Machine-learning estimates, not calculations

estimated r2SCAN+rVV10 gives a cubic Fe (100)/hexagonal CuS (0001) junction a work of separation per unit area of 3.21 J/m². estimated r2SCAN+rVV10 gives a hexagonal HfB2 (0001)/hexagonal CdSe (0001)B junction (remark: this method failed a lab check: work of separation) a work of separation per unit area of 3.07 J/m². estimated r2SCAN+rVV10 gives R-3m Bi4Se3(0001) on R-3m LaCuO2(11-20) (remark: this method failed a lab check: work of separation) a work of separation per unit area of 0.47 J/m². estimated r2SCAN+rVV10 predicts that a cubic HoHg (100)/orthorhombic Rb2ZnCl4 (001) junction (remark: this method failed a lab check: work of separation) has a work of separation per unit area of 0.68 J/m². estimated r2SCAN+rVV10 predicts that Pmn21 Cu2MgSiSe4(010) on Fm-3m LiCl(100) has a work of separation per unit area of 0.21 J/m². estimated r2SCAN+rVV10 predicts that I41/amd Sn(100) on P4/mbm V3B2(201) has a work of separation per unit area of 2.46 J/m². estimated r2SCAN+rVV10 predicts that P4/mmm FeNi(001) on I4/m Hf5Te4(100) has a work of separation per unit area of 1.59 J/m². estimated r2SCAN+rVV10 gives a cubic Mo (110)/tetragonal BaNb4O6 (100) junction a work of separation per unit area of 3.37 J/m². estimated r2SCAN+rVV10 gives V(110) on MoSi2(101) (molybdenum disilicide structure) (remark: this method has passed no lab check, and failed one on pairs that react) an interface separation energy of 4.59 J/m². estimated r2SCAN+rVV10 gives P63/mcm Ti5Si3(10-11) on P63/m Ti3Se4(11-20) a work of separation per unit area of 2.05 J/m². estimated r2SCAN+rVV10 predicts that Pm-3m SrHg(100) on R-3m NaLuS2(10-14) (remark: this method failed a lab check: work of separation) has a work of separation per unit area of 0.97 J/m². estimated r2SCAN+rVV10 gives a tetragonal ZrO2 (001)/tetragonal XeIF7 (001) junction a work of separation per unit area of 0.32 J/m². estimated r2SCAN+rVV10 predicts that a cubic Na (110)/4H SiC (10-10) junction (remark: this method failed a lab check: work of separation) has a work of separation per unit area of 1.65 J/m². estimated r2SCAN+rVV10 predicts that Cr(110) on Ca-ended CaSnO3(010) (orthorhombic perovskite structure) (remark: this method failed a lab check: a work of adhesion's change between two substrates) has an interface separation energy of 1.46 J/m². estimated r2SCAN+rVV10 predicts that Pm-3n V3Si(100) on R-3m PtCoO2(0001) has a work of separation per unit area of 6.64 J/m². estimated r2SCAN+rVV10 gives a hexagonal MgB2 (10-11)/hexagonal Ti (0001) junction a work of separation per unit area of 3.9 J/m².